Formula, Space group, Case, Theory, Remark, Transition level above valence band (+1/0) [eV]
ordered InSe0.75S0.25, Pmn21, praseodymium-on-indium substitution, ML-DFT-HSE06, further charges may be stable; 4f levels left out, 0.34
Ga4HgS6Sr, P-3, gallium interstitial, ML-DFT-HSE06, further charges may be stable, 1.91
BiNi2O6Sc, P1, oxygen-site vacancy, ML-DD-RSH-CAM, further charges may be stable, 1.74
Al4Ga2In2La4O21Sr3, I4/mmm, indium-on-strontium antisite defect, ML-DFT-HSE06, further charges may be stable, 3.32
Ba8B8O19, Cm, C on O's site, ML-r2SCAN with HSE06 band edges, further charges may be stable, 1.58
Na3Mg2NpS6, C2/m, Ca on Na's site, ML-r2SCAN+rVV10 with HSE06 band edges, further charges may be stable, 1.86
strontium selenogallate, Fddd, gallium-on-selenium antisite defect, ML-DD-RSH-CAM, further charges may be stable, 2.16
Fe2TiSi, Fm-3m, P on Si's site, ML-r2SCAN with HSE06 band edges, further charges may be stable, 1.80
Ca2Se4W, C2/c, selenium-site vacancy, ML-DFT-HSE06, further charges may be stable, 0.76
SrO, Fm-3m, Y on Sr's site, ML-r2SCAN with HSE06 band edges, further charges may be stable, 4.83
Ca3PSb, Pm-3m, phosphorus interstitial, ML-r2SCAN with HSE06 band edges, further charges may be stable, 0.25
CuLaS2, P21/c, fluorine-on-sulfur substitution, ML-DFT-HSE06, further charges may be stable, 2.15
CuSTeY, P21/c, magnesium-on-copper substitution, ML-DFT-HSE06, further charges may be stable, 1.09
barium zirconium oxide, R-3m, oxygen-site vacancy, ML-DD-RSH-CAM, further charges may be stable, 5.08
ordered Ba0.5Ca0.5O, Pnma, manganese-on-calcium substitution, ML-r2SCAN with HSE06 band edges, further charges may be stable, 2.16
Sr6Y2Al4O15, C2, Zr on Y's site, ML-r2SCAN with HSE06 band edges, further charges may be stable, 5.19
Ba2In5P5, Pnma, S on P's site, ML-DD-RSH-CAM, further charges may be stable, 0.79
strontium sulphate, Cmcm, oxygen interstitial, ML-DD-RSH-CAM, further charges may be stable, 3.01
germanium disulphide, I41/acd, manganese-on-germanium substitution, ML-r2SCAN+rVV10 with HSE06 band edges, further charges may be stable, 0.58
HfO6Ti2, P422, titanium-on-oxygen antisite defect, ML-r2SCAN+rVV10 with HSE06 band edges, further charges may be stable, 3.86
alpha-AlLiO6Si2, -, titanium-on-aluminum substitution, ML-r2SCAN with HSE06 band edges, further charges may be stable, 4.00
CuGaSe3Zn, Cm, arsenic-on-gallium substitution, ML-DFT-HSE06, further charges may be stable, 0.35
silver chromium diselenide, P-3m1, bromine-on-selenium substitution, ML-r2SCAN with HSE06 band edges, further charges may be stable, 0.91
Ba2LaNbO6, Fm-3m, oxygen-site vacancy, ML-DD-RSH-CAM, further charges may be stable, 4.99